Estimates for ideal, clean interfaces

{"formula": "P21/m Pt6Si5(001) on Fm-3m LaTe(100)", "xc": "estimated r2SCAN+rVV10", "work of separation [J/m²]": 1.93}
{"formula": "P63/m Nb3S4(10-10) on Pa-3 MgSe2(100)", "xc": "estimated r2SCAN+rVV10", "remark": "this method failed a lab check: work of separation", "work of separation [J/m²]": 1.43}
{"formula": "Pm-3m KMgH3(110) on P213 ZrOS(110)", "xc": "estimated r2SCAN+rVV10", "work of separation [J/m²]": 1.27}
{"formula": "zirconium digermanide (010)/Nb3Te4(10-10)", "xc": "estimated r2SCAN+rVV10", "work of separation [J/m²]": 1.94}
{"formula": "cubic tantalum nitride (100)/SrMg(100)", "xc": "estimated r2SCAN+rVV10", "work of separation [J/m²]": 1.73}
{"formula": "P63/mmc MnAs(10-10) on I41/a CaZnF4(001)", "xc": "estimated r2SCAN+rVV10", "remark": "this method failed a lab check: work of separation", "work of separation [J/m²]": 0.62}
{"formula": "interface between titanium aluminide (101) and litharge-type lead(II) oxide (001)", "xc": "estimated r2SCAN+rVV10", "remark": "this method failed a lab check: a work of adhesion's change between two substrates", "work of separation [J/m²]": 0.59}
{"formula": "t-HfO2(001)/scandium niobate (110)", "xc": "estimated r2SCAN+rVV10", "work of separation [J/m²]": 1.53}